compound; symmetry; system; method; remark; result
trigonal K4(SeS)(CO3); P3m1, No. 156; -; ML-r²SCAN; without LO-TO splitting; top optical phonon 1765 cm-1
orthorhombic Zn3Ir4Ga4; Immm, No. 71; -; ML-r²SCAN; -; plasma frequency 4.64 eV
orthorhombic Mn3AuBi; Pnma, No. 62; -; ML-r²SCAN+rVV10; -; energy of formation -0.07 eV/atom
AgCCdLiSe4; I-4; Se vacancy, in the growth that favours it most; ML-r²SCAN with HSE06 band edges; further charges may be stable; formation energy with Fermi level in mid gap 2.19 eV
Si; P63/mmc; Sb on Si's site; ML-r²SCAN with HSE06 band edges; further charges may be stable; transition level above valence band (+1/0) 0.90 eV
amorphous Ta45Ge43Mg12 oxide; -; -; ML-r²SCAN; a learned potential made the glass; estimated gap with tail states 3.78 eV
monoclinic CrPd4Au; Cm, No. 8; (101) surface; ML-GGA-PBEsol; -; surface energy 1.76 J/m2
ZrGa contact on Ga2AsP(001); -; -; ML-r²SCAN; -; interface energy 0.03 J/m²
monoclinic BaGeO3; C2/c, No. 15; Al-on-Ge substitution (Al_Ge); ML-r²SCAN with HSE06 band edges; further charges may be stable; transition level above valence band (0/-1) 1.54 eV
PbSrAsF; P4/nmm; -; ML-r²SCAN; -; mean lattice thermal conductivity with one isotope of each element at 300 K by the Boltzmann equation in r2SCAN 2.09 W/(m K)
a-Al0.51Hf0.49O1.31N0.29; -; -; ML-r²SCAN with HSE06's shift; "a learned potential made the glass; this method failed a lab check"; estimated Tauc gap 4.38 eV
C8H6Cl2O2; P-1; (010) surface, from the bulk band edges; ML-HSE; -; ionization energy 6.27 eV